Values estimated by a neural network for known or invented materials (not calculations)

At the ML-r2SCAN+rVV10 level, melt-quenched amorphous Si76C20H4 (at.%, density 2.427 g/cm³) (remark: a learned potential made the glass) shows a Young's modulus (Y) of 142 GPa.

According to ML-r2SCAN, the (001) surface plane of MgAl2SiP4 [P-42m, #111] has an ionisation energy of 4.9 eV.

At the ML-r2SCAN level, PrSc4Al5 [R-3m, #166] shows a plasma frequency ω_p of 3.1 eV.

At the ML-r2SCAN+rVV10 level, Na3Ga2Ag3Sn2O10 [P31m, #157] shows an estimated E_gap of 0.9 eV.

At the ML-HSE06 level, the N_O defect in C16H6O8Pb2 [C2/m, #12] (remark: further charges may be stable) shows an E(1+/0) - E_VBM of 0.5 eV.

According to ML-r2SCAN+rVV10, amorphous Sb24Ge10Si54S12 (remark: a learned potential made the glass) has a Young's modulus (Y) of 65 GPa.

At the ML-r2SCAN on a learned potential's paths level, zinc vacancy (v_Zn) diffusion in ordered Cd0.125Zn0.875Se [F-43m, #216] (ion charge: 2, path: the easiest) shows a migration energy ΔE_m of 1.2 eV.

At the ML-r2SCAN+rVV10 level, Li3Ac2BiS6 [C2/m, #12] shows a hole effective mass of 1.1 m_0.

At the ML-r2SCAN+rVV10 with HSE06 band edges level, I41/amd Mo2N(001) on P21/c La2SiO5(010) (remark: this method failed a lab check) shows a Schottky barrier to the conduction band of 2.0 eV.

At the ML-r2SCAN level, Li2LaPuF8 [I-4, #82] shows an electron effective mass m* of 44 m_0.

According to ML-r2SCAN, a film of V3Si on H-terminated diamond (111) has an interfacial energy of 1.4 J m⁻².

According to ML-r2SCAN+rVV10, amorphous Fe69Zr31 oxide (remark: a learned potential made the glass) has a ΔE_form of -2.7 eV per atom.